Surrogate-model predictions

We ran ML-estimated DFT-r2SCAN on diffusion of the Sn_{Si}-V_{Si} complex in NiSi2 (Fm-3m, No. 225) (fluorite-type) and found that its migration barrier is 1.9 eV. We ran ML-predicted DFT-r2SCAN on diffusion of the As_{C}-V_{C} complex in SiC (P63mc, No. 186) (4H, q=+1) and found that its migration barrier is 5.13 eV. When diffusion of the As_{O}-V_{O} complex in Al2O3 (C2/m, No. 12) (θ-phase, q=+1) is calculated with ML-DFT-HSE06, the migration barrier is 3.03 eV. We ran ML-estimated DFT-r2SCAN on migration of the vanadium interstitial in InP (F-43m, No. 216) (zinc-blende, q=+2) and found that its migration barrier is 1.4 eV.